Output of a DFT surrogate

| compound | space group | functional | remark | minimum lattice thermal conductivity [W/(m K)] |
|---|---|---|---|---|
| PtAgSn2 | P-3m1 | ML-r2SCAN | probably metallic, and in good metals electrons carry most of the heat | 0.500 |
| Zr$_{16}$Fe$_{4}$Ge$_{3}$Pt | P1, No. 1 | ML-r2SCAN | probably metallic, and in good metals electrons carry most of the heat | 0.748 |
| Mo$_{3}$O$_{4}$ | R$\bar{3}$, No. 148 | ML-r2SCAN | probably metallic, and in good metals electrons carry most of the heat | 1.19 |
| Sr$_{16}$Mo$_{5}$Os$_{16}$N$_{8}$O$_{35}$ | Immm, No. 71 | ML-r2SCAN | probably metallic, and in good metals electrons carry most of the heat | 1.17 |
| MgFeV$_{4}$S$_{12}$ | C2, No. 5 | ML-r2SCAN+U | - | 0.604 |
| Ba2Zn3F10 | C2/m | ML-r2SCAN | - | 0.94 |
| Ca$_{12}$Zn$_{3}$Ga$_{14}$Co$_{5}$ | Pmmm, No. 47 | ML-r2SCAN | probably metallic, and in good metals electrons carry most of the heat | 0.736 |
| Sc$_{4}$NbFe$_{5}$B$_{2}$W$_{2}$ | P4/mmm, No. 123 | ML-r2SCAN | probably metallic, and in good metals electrons carry most of the heat | 1.06 |
| MnFe$_{3}$As$_{12}$ | Pmmn, No. 59 | ML-r2SCAN | probably metallic, and in good metals electrons carry most of the heat | 1.05 |
| YNiRh$_{2}$Si$_{2}$ | Imma, No. 74 | ML-r2SCAN | probably metallic, and in good metals electrons carry most of the heat | 1.24 |
| YAg2Al2 | Cm | ML-r2SCAN | probably metallic, and in good metals electrons carry most of the heat | 0.729 |
| MgAl$_{3}$O$_{9}$ | Cc, No. 9 | ML-r2SCAN+U | - | 1.94 |
| Gd$_{2}$Lu$_{2}$Be$_{6}$Si$_{6}$Ni | Im$\bar{3}$m, No. 229 | ML-r2SCAN | probably metallic, and in good metals electrons carry most of the heat | 1.26 |
| Ta$_{2}$HfPd$_{9}$ | P4/mmm, No. 123 | ML-r2SCAN | probably metallic, and in good metals electrons carry most of the heat | 0.87 |
| Ba$_{2}$Ir$_{2}$Ag | C2/c, No. 15 | ML-r2SCAN | probably metallic, and in good metals electrons carry most of the heat | 0.375 |
| NaZn4P3 | R-3m | ML-r2SCAN | - | 0.86 |
| Mg(NH$_{3}$)$_{2}$Se$_{4}$ | P2$_{1}$, No. 4 | ML-r2SCAN+rVV10 | - | 0.617 |
| SrCoRuO$_{6}$ | P312, No. 149 | ML-r2SCAN+U | - | 1.19 |
| V$_{2}$PdCu | Cmmm, No. 65 | ML-r2SCAN | probably metallic, and in good metals electrons carry most of the heat | 1.07 |
| Bi$_{4}$Te$_{4}$Pd$_{3}$Pt$_{3}$ | C2/m, No. 12 | ML-r2SCAN | probably metallic, and in good metals electrons carry most of the heat | 0.422 |
| CrBr$_{2}$ | Pbca, No. 61 | ML-r2SCAN | - | 0.357 |
| Ba$_{2}$RuIrO$_{6}$ | C2/m, No. 12 | ML-r2SCAN | - | 0.97 |
| Ca$_{3}$Ti$_{4}$(PO$_{4}$)$_{6}$ | P$\bar{1}$, No. 2 | ML-r2SCAN+U | - | 1.56 |
| Ba$_{13}$Ca$_{2}$ | P4$_{2}$/m, No. 84 | ML-r2SCAN | probably metallic, and in good metals electrons carry most of the heat | 0.200 |